{"compound": "orthorhombic AuNi", "space_group": "Immm", "system": "point defect V_Au^×, μ_Au at the Au-rich limit", "method": "ML-r²SCAN", "ΔEf [eV]": 0.93}
{"compound": "orthorhombic NbMnSi", "space_group": "Pnma", "method": "ML-r²SCAN", "estimated electronic band gap [eV]": 0.00}
{"compound": "Sc6Pd7Al16", "space_group": "Fm-3m", "system": "(110) surface", "method": "ML-PBEsol", "E_surf [J/m2]": 1.59}
{"compound": "GaAs channel with an amorphous B0.9Y0.1O0.91N0.39 dielectric", "method": "ML-r²SCAN with hybrid band edges", "remark": "a learned potential made the glass; this method failed a lab check", "electron barrier height [eV]": 3.48}
{"compound": "amorphous Fe49Si38Al13 oxynitride with 20% N", "method": "ML-r²SCAN+rVV10", "remark": "a learned potential made the glass", "mass density [g/cm3]": 3.72}
{"compound": "rhombohedral Cu4Zr7S16", "space_group": "R3m", "system": "sulfur diffusion via vacancies, ion charge: -2, path: the easiest", "method": "ML-HSE06 on a learned potential's paths", "barrier height for migration [eV]": 1.32}
{"compound": "non-crystalline SiAlBaON (27.2 at.% Si, 8.7 at.% Al, 3.5 at.% Ba, 40 at.% O and 20.6 at.% N)", "method": "ML-r²SCAN+rVV10", "remark": "a learned potential made the glass", "energy of formation [eV/atom]": -2.36}
{"compound": "triclinic Nb7Sn4AsO28", "space_group": "P-1", "method": "ML-r²SCAN+rVV10", "ΔHf [eV/atom]": -2.46}
{"compound": "Pnma PtSi(100) on P-62m CaAgAs(0001), fit 2", "method": "ML-r²SCAN+rVV10", "remark": "this method failed a lab check", "separation work [J/m2]": 1.96}
{"compound": "hexagonal Th3Cu6Te20Pt4", "space_group": "P6mm", "method": "ML-r²SCAN+rVV10", "ΔHf [eV/atom]": -0.50}
{"compound": "non-crystalline silicon germanium strontium magnesium oxide (Ge/(Si+Ge+Sr+Mg) = 0.23, Sr/(Si+Ge+Sr+Mg) = 0.1, Mg/(Si+Ge+Sr+Mg) = 0.05)", "method": "ML-r²SCAN+rVV10", "remark": "a learned potential made the glass", "energy of formation [eV/atom]": -2.71}
{"compound": "amorphous As39Sb35Ga26", "method": "ML-r²SCAN+D3", "remark": "a learned potential made the glass", "ΔEf [eV/atom]": -0.19}
{"compound": "monoclinic BaCu2SnSe2S2", "space_group": "C2", "method": "ML-r²SCAN and r²SCAN+rVV10", "low-frequency dielectric constant": 12.0}
{"compound": "tetragonal LaHfSbO6", "space_group": "P42/m", "system": "(100) surface plane, from the bulk band edges", "method": "ML-r²SCAN", "ionization energy [eV]": 7.03}
{"compound": "triclinic C8H15ClFGdPb4", "space_group": "P-1", "method": "ML-r²SCAN+rVV10", "conduction-band effective mass [mₑ]": 1.27}
{"compound": "orthorhombic TlTaS3", "space_group": "Pnma", "system": "point defect W_Ta", "method": "ML-HSE06", "remark": "further charges may be stable", "(+/0) CTL above the VBM [eV]": 0.68}
{"compound": "Mg electrode on amorphous Al2O3", "method": "ML-r²SCAN", "remark": "a learned potential made the glass", "unrelaxed work of separation [J/m2]": 1.51}
{"compound": "monoclinic Ti2Ir2BiAs", "space_group": "Pm", "system": "point defect Si_As, at the defect's most favorable μ limit", "method": "ML-r²SCAN with HSE06 band edges", "remark": "further charges may be stable", "defect formation energy at mid-gap [eV]": -0.17}
{"compound": "LaAlO3/SrGeO3 interface on SrTiO3(001)", "method": "an ML model of a dielectric-dependent hybrid with spin–orbit coupling", "remark": "this method failed a lab check", "valence band discontinuity ΔEv (positive if higher in LaAlO3) [eV]": -0.02}
{"compound": "monoclinic MgSc8SiS10", "space_group": "C2/m", "method": "ML-r²SCAN", "incompressibility [GPa]": 86}
{"compound": "tetragonal Cs2SnTeS", "space_group": "P42/mnm", "system": "T = 300 K", "method": "ML-r²SCAN", "lattice thermal conductivity without isotope scattering [W m⁻¹ K⁻¹]": 0.35}
{"compound": "LuI3 (2L)", "method": "ML-r²SCAN+rVV10", "remark": "this method failed a lab check", "interfacial work of separation [J/m2]": 0.185}
{"compound": "LuFe4Al8", "space_group": "I4/mmm", "system": "(111) surface", "method": "ML-r²SCAN", "E_surf [J/m2]": 1.89}
{"compound": "Na4Si2N", "space_group": "C2/m", "method": "ML-r²SCAN", "estimated electronic band gap [eV]": 0.00}
{"compound": "Pm-3m SrTl(110) on P63mc ZnO(10-10)", "method": "ML-r²SCAN+rVV10 with HSE06 band edges", "remark": "this method failed a lab check", "Ec − EF at the interface [eV]": -0.14}
{"compound": "tetragonal Sr3NiON2", "space_group": "P4/mmm", "method": "ML-r²SCAN", "conduction-band effective mass [mₑ]": 3.5}
{"compound": "monolayer GeS on Al(111)", "method": "ML-r²SCAN+rVV10 with HSE06 band edges", "remark": "this method failed a lab check", "Ec − EF at the interface [eV]": 0.90}
{"compound": "orthorhombic Zn3Ga16As6S18", "space_group": "I212121", "method": "ML-HSEsol", "high-frequency dielectric constant": 6.58}
{"compound": "BaWO4 (001)–CoAl (110) interface", "method": "ML-r²SCAN+rVV10 with HSE06 band edges", "Ec − EF at the interface [eV]": 1.90}
{"compound": "monoclinic Rb2BaThSe4", "space_group": "P2/m", "method": "ML-r²SCAN+rVV10", "conduction-band effective mass [mₑ]": 0.77}
{"compound": "amorphous Li47Si42N11 oxide", "method": "ML-r²SCAN+rVV10", "remark": "a learned potential made the glass", "mass density [g/cm3]": 2.53}
{"compound": "ZrSiSe/MoSSe monolayer (S side down) junction", "method": "ML-r²SCAN+rVV10 with HSE06 band edges", "remark": "this method failed a lab check", "Ec − EF at the interface [eV]": 0.64}